Predictions of a model fitted to DFT:

triclinic Cs2CdCr2O8·2H2O (P-1), (001)-oriented surface by ML-DFT (r2SCAN) -> surface energy 0.20 J/m²
monoclinic Be15Cd9Sb6Te23As4 (C2/c), (110)-oriented surface by ML-r²SCAN+rVV10 -> surface energy 0.54 J/m²
trigonal intermetallic Ta2Ag4BiAu2 (P3m1), (11-20)-oriented surface by ML-DFT (r2SCAN) -> surface energy 1.08 J/m²
monoclinic mercury cadmium sulfide (Hg2CdS3) (Cc), (010)-oriented surface by ML-r²SCAN+rVV10 -> surface energy 0.41 J/m²